Approximate values from a learned model for materials that may not exist (not first-principles results).

ML-r2SCAN+rVV10 with HSE06 band edges run on Ag₂BaGeTeSe₃ (Cm), Sb(Ge) center (remark: further charges may be stable) finished: transition level above valence band (0/-1) = 0.37 eV
ML-r2SCAN with HSE06 band edges run on ruthenium disulphide (RuS₂) (Pa3̄), P(S) center (remark: further charges may be stable) finished: transition level above valence band (0/-1) = 0.30 eV
ML-HSE run on BaNiO2 (Cmcm), O vacancy (remark: further charges may be stable) finished: transition level above valence band (0/-1) = 1.76 eV
ML-r2SCAN with HSE06 band edges run on K₂PdSi₅S₁₂ (P4/mbm), V(K) center (remark: further charges may be stable) finished: transition level above valence band (0/-1) = 0.75 eV
ML-r2SCAN with HSE06 band edges run on Y2TiS5 (Pbam), Y on Ti's site (remark: further charges may be stable) finished: transition level above valence band (0/-1) = 0.01 eV
ML-r2SCAN with HSE06 band edges run on BaSc₂Ge₃O₁₀ (P2₁/m), vanadium replacing Sc (remark: further charges may be stable) finished: transition level above valence band (0/-1) = 4.50 eV
ML-DD-RSH-CAM run on CuGa₃As₂Se₂ (P4̄m2), C(As) center (remark: further charges may be stable) finished: transition level above valence band (0/-1) = 0.08 eV
ML-r2SCAN with HSE06 band edges run on strontium metasilicate (SrSiO₃) (C2/c), Li(Sr) center (remark: further charges may be stable) finished: transition level above valence band (0/-1) = 1.86 eV
ML-DD-RSH-CAM run on Ba₂ZrS₄ (Pnma), Hᵢ center (remark: further charges may be stable) finished: transition level above valence band (0/-1) = 2.75 eV
ML-r2SCAN with HSE06 band edges run on Ag6Ca3As4S12 (R3), N on S's site (remark: further charges may be stable) finished: transition level above valence band (0/-1) = 0.43 eV
ML-DD-RSH-CAM run on C17H17TaO4Zn (C2), Ta vacancy (remark: further charges may be stable) finished: transition level above valence band (0/-1) = 3.72 eV
ML-r2SCAN with HSE06 band edges run on RhP₃O₉ (P1̄), V(O) center (remark: further charges may be stable) finished: transition level above valence band (0/-1) = 3.45 eV